Surrogate-model predictions

formula  method  remark  result
Ir(111) (Fm-3m) on top of Pd(100) (Fm-3m)  surrogate r2SCAN+rVV10  -  ideal work of separation (W_sep) 4.27 J m⁻²
R-3m RbTmS2(0001) on Fm-3m Mg2Si(111)  surrogate r2SCAN+rVV10  -  ideal work of separation (W_sep) 0.22 J m⁻²
P63/mmc RhTe(10-11) on Fm-3m PbTe(111)  surrogate r2SCAN+rVV10  this method failed a lab check: work of separation  ideal work of separation (W_sep) 0.44 J m⁻²
RuO₂(110) (P4₂/mnm) on top of HfMo₂(111) (Fd-3m)  surrogate r2SCAN+rVV10  -  ideal work of separation (W_sep) 5.14 J m⁻²
VB₂(10-11) (P6/mmm) on top of InP(111)B (F-43m)  surrogate r2SCAN+rVV10  this method failed a lab check: work of separation  ideal work of separation (W_sep) 1.89 J m⁻²
Cu(111) (Fm-3m) on top of Te(10-10) (P3₁21)  surrogate r2SCAN+rVV10  this method failed a lab check: work of separation  ideal work of separation (W_sep) 1.46 J m⁻²
AlTaO₄(010) (Pbcn) on top of Ca₂Ge(100) (Pnma)  surrogate r2SCAN+rVV10  -  ideal work of separation (W_sep) 1.44 J m⁻²
Zn₂SnO₄(101) (Imma) [spinel (111)] on top of Ba₂TiO₄(010) (P2₁/c)  surrogate r2SCAN+rVV10  -  ideal work of separation (W_sep) 1.75 J m⁻²
Co₂MnSi(111) (Fm-3m) on top of TiSe₂(0001) (P-3m1)  surrogate r2SCAN+rVV10  -  ideal work of separation (W_sep) 1.78 J m⁻²
Pnma SrCaGe(100) on P-3m1 BaMg2Sb2(10-11)  surrogate r2SCAN+rVV10  -  ideal work of separation (W_sep) 0.91 J m⁻²
Pm-3m FeCo(110) on Cmcm ScGe2(021)  surrogate r2SCAN+rVV10  -  ideal work of separation (W_sep) 3.08 J m⁻²
Si₃N₄(10-10) (P31c) on top of ZnSnP₂(110) (I-42d)  surrogate r2SCAN+rVV10  -  ideal work of separation (W_sep) 1.5 J m⁻²
Cu₃Au(111)/wurtzite-type ZnO(10−10)  surrogate r2SCAN+rVV10  this method failed a lab check: a work of adhesion's change between two substrates  separation work 1.54 J m⁻²
Ag(111)/lithiophosphate-type Li₃PO₄(110)  surrogate r2SCAN+rVV10  this method failed a lab check: a work of adhesion's change between two substrates  separation work 0.52 J m⁻²
UO₃(110) (Pm-3m) on top of GaSb(100) (F-43m)  surrogate r2SCAN+rVV10  -  ideal work of separation (W_sep) 0.75 J m⁻²
P42/mnm Ti2N(210) on Pm-3m TiRu(110)  surrogate r2SCAN+rVV10  -  ideal work of separation (W_sep) 4.02 J m⁻²